# A fitted model's guesses for real and hypothetical materials

We ran ML-r2SCAN+rVV10 on Hf28Se21S51 glass (at.%) (remark: a learned potential made the glass) and found that its mass density is 6.42 g/cm^3.

We ran ML-r2SCAN+rVV10 on La34Ga32Se15S19 glass (at.%) (remark: a learned potential made the glass) and found that its mass density is 5.72 g/cm^3.

When Si82P18 glass (at.%) is calculated with ML-DFT (r2SCAN) (remark: a learned potential made the glass), the mass density is 3.39 g/cm^3.

When (Al2O3)0.46(HfO2)0.38(ZrO2)0.161 glass is calculated with ML-r2SCAN+rVV10 (remark: a learned potential made the glass), the mass density is 5.48 g/cm^3.

We ran ML-r2SCAN+rVV10 on (SiO2)0.443(ZnO)0.42(In2O3)0.085(Al2O3)0.051 glass (remark: a learned potential made the glass) and found that its mass density is 4.11 g/cm^3.

When In2O3–Ga2O3–SnO2 glass (44.3 mol% In2O3, 19.7 mol% Ga2O3, 36.1 mol% SnO2) is calculated with ML-r2SCAN+rVV10 (remark: a learned potential made the glass), the mass density is 6.50 g/cm^3.

We ran ML-r2SCAN+rVV10 on amorphous Ti41Y34La25 oxide (remark: a learned potential made the glass) and found that its mass density is 5.08 g/cm^3.

When amorphous Cu60Hf32Zn8 oxide is calculated with ML-r2SCAN+rVV10 (remark: a learned potential made the glass), the mass density is 7.39 g/cm^3.

When amorphous Mo oxynitride with 22% N is calculated with ML-r2SCAN+rVV10 (remark: a learned potential made the glass), the mass density is 5.23 g/cm^3.

We ran ML-r2SCAN+rVV10 on amorphous Te51Ti31Mg18 oxide (remark: a learned potential made the glass) and found that its mass density is 4.78 g/cm^3.

When amorphous Si66B17Al10Ti7 oxide is calculated with ML-r2SCAN+rVV10 (remark: a learned potential made the glass), the mass density is 2.26 g/cm^3.

When amorphous Ge42Te37Se21 is calculated with ML-r2SCAN+rVV10 (remark: a learned potential made the glass), the mass density is 5.13 g/cm^3.

When Al12Se34S54 glass (at.%) is calculated with ML-r2SCAN+rVV10 (remark: a learned potential made the glass), the mass density is 2.88 g/cm^3.

When (HfO2)0.732(Al2O3)0.093(SiO2)0.175 glass is calculated with ML-r2SCAN+rVV10 (remark: a learned potential made the glass), the mass density is 7.45 g/cm^3.

When (La2O3)0.316(TeO2)0.461(TiO2)0.224 glass is calculated with ML-r2SCAN+rVV10 (remark: a learned potential made the glass), the mass density is 5.59 g/cm^3.

When amorphous Ti47W37Nb16 oxide is calculated with ML-r2SCAN+rVV10 (remark: a learned potential made the glass), the mass density is 4.75 g/cm^3.